Estimates for ideal, clean interfaces

Crystal & Functional & Remark & Ideal work of separation [J/m²] \\
\hline
tetragonal MnPd(110)/orthorhombic MoO3(100) stack & ML-estimated r2SCAN+rVV10 & this method failed a lab check: work of separation & 1.8 \\
hexagonal WS2(0001)/tetragonal PrOCl(001) stack & ML-estimated r2SCAN+rVV10 & - & 0.23 \\
cubic CsHgF3(100)/cubic MgS(100) stack & ML-estimated r2SCAN+rVV10 & - & 1.48 \\
I4/m Ti5Te4(100) on C2/m TaTe2(20-1) & ML-estimated r2SCAN+rVV10 & - & 0.38 \\
tetragonal PaAs2(001)/tetragonal Cu2ZnSnS4(100) stack & ML-estimated r2SCAN+rVV10 & this method failed a lab check: work of separation & 0.98 \\
cubic PtIn2(110)/cubic LiGa(110) stack & ML-estimated r2SCAN+rVV10 & - & 2.01 \\
orthorhombic LaRh(010)/orthorhombic YGe(010) stack & ML-estimated r2SCAN+rVV10 & - & 2.01 \\
Pmmn CrSBr(001) on P-3m1 SrMg2Bi2(10-11) & ML-estimated r2SCAN+rVV10 & - & 0.22 \\
triclinic HfZrO4(101) [baddeleyite (-101)]/orthorhombic Cu2CdSiSe4(110) stack & ML-estimated r2SCAN+rVV10 & - & 0.57 \\
orthorhombic NiSb2(010)/cubic Bi4Ge3O12(110) stack & ML-estimated r2SCAN+rVV10 & this method failed a lab check: work of separation & 0.69 \\
cubic Ta(111)/orthorhombic SrBi2Ta2O9(100) stack & ML-estimated r2SCAN+rVV10 & this method failed a lab check: work of separation & 4.03 \\
cubic TmAu(100)/orthorhombic CrB4(101) stack & ML-estimated r2SCAN+rVV10 & - & 3.43 \\
Pnma ZrGe(001) on P63/mmc La(0001) & ML-estimated r2SCAN+rVV10 & - & 2.36 \\
cubic Au(110)/tetragonal MnPt(110) stack & ML-estimated r2SCAN+rVV10 & - & 2.96 \\
cubic CoSi(100)/orthorhombic Cu3Sn(021) stack & ML-estimated r2SCAN+rVV10 & - & 2.39 \\
cubic VRh3(110)/cubic TbZn(110) stack & ML-estimated r2SCAN+rVV10 & - & 4 \\
tetragonal Cu2CdSiTe4(001)/cubic SnF3(100) stack & ML-estimated r2SCAN+rVV10 & - & 0.41 \\
tetragonal TiAl(001)/monoclinic TiO(20-1) stack & ML-estimated r2SCAN+rVV10 & - & 3.19 \\
cubic YH2(110)/cubic LaMg3(110) stack & ML-estimated r2SCAN+rVV10 & - & 1.62 \\
tetragonal SmSF(001)/cubic AgBr(110) stack & ML-estimated r2SCAN+rVV10 & - & 0.71 \\
hexagonal Co(0001)/tetragonal LaOBr(001) stack & ML-estimated r2SCAN+rVV10 & this method failed a lab check: work of separation & 0.37 \\
trigonal Se(10-10)/trigonal SrMg2As2(0001) stack & ML-estimated r2SCAN+rVV10 & - & 0.56 \\
tetragonal In(110)/tetragonal Pt2Si(100) stack & ML-estimated r2SCAN+rVV10 & - & 2.26 \\
hexagonal BaAg5(0001)/cubic ScSb(100) stack & ML-estimated r2SCAN+rVV10 & - & 1.3 \\
cubic HfB12(110)/tetragonal Ta3B2(110) stack & ML-estimated r2SCAN+rVV10 & - & 5.62 \\
orthorhombic NiSi(001)/cubic YNi2(100) stack & ML-estimated r2SCAN+rVV10 & - & 3.7 \\
W(100) (Im-3m)/rhombohedral KPrTe2(0001) stack & ML-estimated r2SCAN+rVV10 & this method failed a lab check: work of separation & 0.48 \\
tetragonal Ba2Nb5O9(001)/orthorhombic OsP2(101) stack & ML-estimated r2SCAN+rVV10 & this method failed a lab check: work of separation & 1.67 \\
trigonal MgBr2(0001)/tetragonal RbAgO(110) stack & ML-estimated r2SCAN+rVV10 & - & 0.25 \\
cubic Lu2Ti2O7(110)/cubic PbS(110) stack & ML-estimated r2SCAN+rVV10 & - & 0.57 \\
tetragonal AgInSe2(101)/rhombohedral Fe2O3(01-12) stack & ML-estimated r2SCAN+rVV10 & - & 0.66 \\
Im-3m Cs(110) on P42/mnm GeO2(100) & ML-estimated r2SCAN+rVV10 & this method failed a lab check: work of separation & 1.1 \\